| compound | symmetry | case | functional | remark | result |
|---|---|---|---|---|---|
| Ga solute in Ag at 750 K | - | - | ML-r²SCAN | - | ΔG$_{seg}$ at grain boundaries -0.19 eV |
| orthorhombic Cs$_2$InAsTe | Ima2 | point defect Br$_\text{i}$ | an ML model of the study of a defect (r2SCAN, against HSE06's band edges) | further charges may be stable | defect formation energy at mid-gap under the most favorable growth conditions 1.45 eV |
| monoclinic SbAs$_3$S$_6$ | P2$_1$/m | - | ML-r2SCAN and r2SCAN+rVV10 | - | static dielectric constant 75 |
| monoclinic U$_2$Pt$_3$Si$_5$ | C2/c | - | ML-r²SCAN | - | predicted band-gap energy 0.00 eV |
| amorphous ZrO$_2$ with a largely disordered SiIr overlayer, with 2 O/nm² at the interface | - | - | ML-r²SCAN | a learned potential made the glass | W$_{sep}$ (unrelaxed) 3.37 J/m² |
| P21/m In6S7(100) on F-43m GaAs(110) | - | - | ML-r2SCAN+rVV10 with HSE06 band edges | - | valence band offset of the film with respect to the substrate 0.16 eV |
| tetragonal Ga$_2$Te$_5$ (101) grown on orthorhombic BaTiO$_3$ (100) | - | - | ML-r2SCAN+rVV10 with HSE06 band edges | - | valence band offset of the film with respect to the substrate 2.66 eV |
| cubic Sr$_2$ZnSe$_3$ | Pa$\bar{3}$ | - | ML-r²SCAN | - | compression modulus 41.3 GPa |
| rhombohedral Er$_2$LuC$_2$ | R$\bar{3}$m | (01$\bar{1}$8) slab | ML-r²SCAN | - | *NH$_3$ adsorption energy ΔE from r2SCAN -1.18 eV |
| tetragonal BaAg$_2$SiS$_4$ | I$\bar{4}$2m | - | ML-r2SCAN+rVV10 | without LO-TO splitting | top zone-centre optical mode 511 cm^-1 |
| Na3Ti8B18 | P-6m2 | - | ML-r²SCAN | - | modulus of rigidity 94 GPa |
| Y3Ni6Ga2 | Im-3m | (321) surface | ML-r²SCAN | - | vacuum work function 3.39 eV |
| InP–ZnS$_{0.25}$Se$_{0.0625}$Te$_{0.6875}$ heterointerface on a (001) InP substrate | - | - | ML-HSE06+SOC | this method failed a lab check | conduction band offset of the second layer with respect to the first layer 0.67 eV |
| ScPaN2Te | I4mm | - | ML-r²SCAN | - | m$_h$* 0.44 m_0 |
| monoclinic Bi$_8$V$_7$MoO$_{32}$ | C2 | - | ML-HSE | - | predicted band-gap energy 1.93 eV |
| amorphous Al$_2$O$_3$ with a crystalline NiTa overlayer, with 4.5 O/nm² at the interface | - | - | ML-r²SCAN | a learned potential made the glass | W$_{sep}$ (unrelaxed) 2.56 J/m² |